# Surrogate-model predictions for materials that may not exist (not calculations)

Formula & Space group & Method & Hole effective mass m$_{h}$* [m0] \\
\hline
I6 Rb1 Tl2 U1 & R3, #146 & ML-r2SCAN+U+rVV10 & 17.8 \\
CsNbF6 & R-3 & ML-r²SCAN & 26.9 \\